Estimates, from a fitted model

The ML-estimated conduction-band effective mass of Na₆MgO₄ is close to 0.419 m₀.
Typical ML-estimated formation enthalpy of SnH4Se2S10: -0.15 eV/atom
ZnPtO₃ is characterized by an ML-estimated thermal conductivity κ of 5.1 W/m·K.
Property summary for SrIn2Ag: ML-estimated atomic volume Ω, 27.5 Å³.